Ge6H6Li2O6 [C2/m]
functional: ML-r2SCAN+rVV10
zone-center wavenumber ν_LO of the highest longitudinal mode: 2963 cm^-1

AgMo(SO4)2 [C2/m]
functional: ML-r2SCAN+U
zone-center wavenumber ν_LO of the highest longitudinal mode: 1270 cm^-1

Na5Zr2F13 [C2/m]
functional: ML-r2SCAN meta-GGA
zone-center wavenumber ν_LO of the highest longitudinal mode: 596 cm^-1

NbCo4Tc3F24 [P3m1]
functional: ML-r2SCAN+U
zone-center wavenumber ν_LO of the highest longitudinal mode: 707 cm^-1

FrMoF6 [P-1]
functional: ML-r2SCAN+U
zone-center wavenumber ν_LO of the highest longitudinal mode: 716 cm^-1

PbMgF6 [R-3]
functional: ML-r2SCAN+U
zone-center wavenumber ν_LO of the highest longitudinal mode: 607 cm^-1

Sr3BaO4 [P4/mmm]
functional: ML-r2SCAN+rVV10
zone-center wavenumber ν_LO of the highest longitudinal mode: 476 cm^-1

SrVO3Cl [Pnma]
functional: ML-r2SCAN meta-GGA
zone-center wavenumber ν_LO of the highest longitudinal mode: 1032 cm^-1

LaNO4 [I41/a]
functional: ML-r2SCAN meta-GGA
zone-center wavenumber ν_LO of the highest longitudinal mode: 1393 cm^-1

MgCoMo2O8 [P1]
functional: ML-r2SCAN+U
zone-center wavenumber ν_LO of the highest longitudinal mode: 983 cm^-1

Na2MgBr6 [P-3m1]
functional: ML-r2SCAN+U
zone-center wavenumber ν_LO of the highest longitudinal mode: 306 cm^-1

Ba2YBr7 [P21/c]
functional: ML-r2SCAN meta-GGA
zone-center wavenumber ν_LO of the highest longitudinal mode: 211 cm^-1